Crystal & Space group & Case & Theory & Ionization potential [eV] \\
\hline
monoclinic Pd(ClO$_{3}$)$_{2}$ & P2$_{1}$/c, No. 14 & (001) surface, from the bulk band edges & ML-r²SCAN+rVV10 & 7.25 \\
orthorhombic potassium nickel fluoride K$_{2}$NiF$_{4}$ & Cmce, No. 64 & (100) surface, from the bulk band edges & ML-DFT-r2SCAN & 5.19 \\
monoclinic gadolinium niobium oxide Gd$_{2}$NbO$_{5}$ & P2$_{1}$/c, No. 14 & (10-1) surface, from the bulk band edges & ML-DFT-HSE06 & 4.20 \\
orthorhombic CsCuNpPo$_{3}$ & Cmcm, No. 63 & (010) surface, from the bulk band edges & ML-r²SCAN+rVV10 & 2.59 \\
cubic calcium magnesium oxide CaMg$_{7}$O$_{8}$ & Fm-3m, No. 225 & (111) surface, from the bulk band edges & ML-DFT-r2SCAN & 3.98 \\
monoclinic zinc gold fluoride ZnAu$_{2}$F$_{8}$ & P2$_{1}$/c, No. 14 & (001) surface, from the bulk band edges & ML-DFT-HSE06 & 10.68 \\
hexagonal barium titanium hafnium oxide BaTiHf$_{3}$O$_{9}$ & P-6c2, No. 188 & (0001) surface, from the bulk band edges & ML-DFT-r2SCAN & 3.82 \\
monoclinic cadmium aluminum oxide Cd$_{4}$Al$_{2}$O$_{9}$ & P2$_{1}$/c, No. 14 & (20-1) surface, from the bulk band edges & ML-DFT-HSE06 & 6.83 \\
trigonal Ca$_{2}$MgSeS$_{2}$ & P3m1, No. 156 & (01-13) surface, from the bulk band edges & ML-r²SCAN+rVV10 & 5.00 \\
VPS4 & C2/m & (111) surface, from the bulk band edges & ML-r²SCAN+rVV10 & 5.79 \\
Fr2Sc2Ge3O10 & Fdd2 & (110) surface, from the bulk band edges & ML-DFT-r2SCAN & 6.52 \\
Zn2GeO4 & Pnma & (120) surface, from the bulk band edges & ML-DFT-r2SCAN & 7.84 \\